Estimates for ideal, clean interfaces

We ran ML-predicted r2SCAN+rVV10 on Ag(111)/Y3Ge5(001) and found that its W_sep is 1.61 J/m².

We ran ML-predicted r2SCAN+rVV10 on VTc(111)/MoSe2(0001) (remark: this method failed a lab check: work of separation) and found that its W_sep is 1.44 J/m².

We ran ML-predicted r2SCAN+rVV10 on SeO2(100)/CdP2(100) and found that its W_sep is 0.47 J/m².

We ran ML-predicted r2SCAN+rVV10 on Fm-3m ScSe(100) on R-3m HgIn(10-14) and found that its W_sep is 0.99 J/m².

We ran ML-predicted r2SCAN+rVV10 on Pnma CaZrO3(100) on F-43m TiCoSb(110) and found that its W_sep is 2.2 J/m².

When P6/mmm ScB2(0001) on P4/mbm V3B2(201) is calculated with ML-predicted r2SCAN+rVV10, the W_sep is 6.12 J/m².

We ran ML-predicted r2SCAN+rVV10 on LaZn5(11-21)/HfH2(101) and found that its W_sep is 2 J/m².

When P4/mmm NbRu(101) on I4/m Zr5Te4(100) is calculated with ML-predicted r2SCAN+rVV10, the W_sep is 1.82 J/m².

When Ta5N6(0001)/fcc Co(111) is calculated with ML-predicted r2SCAN+rVV10, the W_sep is 2.98 J/m².

When Na(100)/CuTe(001) is calculated with ML-predicted r2SCAN+rVV10, the W_sep is 0.96 J/m².

When Pbca PdSe2(001) on P-43n Ag3PO4(100) is calculated with ML-predicted r2SCAN+rVV10, the W_sep is 0.77 J/m².

When tetragonal HfO2(001)/NaN3(01-12) is calculated with ML-predicted r2SCAN+rVV10, the W_sep is 0.71 J/m².

We ran ML-predicted r2SCAN+rVV10 on LaCu2(10-11)/BaO2(110) (remark: this method failed a lab check: work of separation) and found that its W_sep is 0.83 J/m².

We ran ML-predicted r2SCAN+rVV10 on SmSI(0001)/BaF2(111) and found that its W_sep is 0.3 J/m².

We ran ML-predicted r2SCAN+rVV10 on Fm-3m PtIn2(111) on P4/nmm SnO(001) (remark: this method failed a lab check: work of separation) and found that its W_sep is 0.5 J/m².

When FeSn(0001)/rhombohedral Al2O3(0001) is calculated with ML-predicted r2SCAN+rVV10 (remark: this method failed a lab check: work of separation), the W_sep is 1.67 J/m².

We ran ML-predicted r2SCAN+rVV10 on Fd-3m LaNi2(100) on Pm-3m TmMg(100) and found that its W_sep is 2.81 J/m².

When Y2MoO6(010)/BaSb2O6(10-11) is calculated with ML-predicted r2SCAN+rVV10, the W_sep is 1.49 J/m².

We ran ML-predicted r2SCAN+rVV10 on AlAs(100)/ZnIn2Te4(100) and found that its W_sep is 1.85 J/m².

When Fm-3m Rh2P(111) on I4/m Hf5Te4(110) is calculated with ML-predicted r2SCAN+rVV10, the W_sep is 1.81 J/m².

When NdGa2(0001)/V2AlC(0001) is calculated with ML-predicted r2SCAN+rVV10, the W_sep is 3.63 J/m².

When Cu3Al(100)/VNi3(112) is calculated with ML-predicted r2SCAN+rVV10, the W_sep is 4.51 J/m².

When V(110) deposited on Nb-terminated NbB2(0001) (aluminium diboride type) is calculated with ML-predicted r2SCAN+rVV10 (remark: this method has passed no lab check, and failed one on pairs that react), the W_sep is 5.35 J/m².

When BaNb7O9(001)/CuGaTe2(110) is calculated with ML-predicted r2SCAN+rVV10 (remark: this method failed a lab check: work of separation), the W_sep is 0.7 J/m².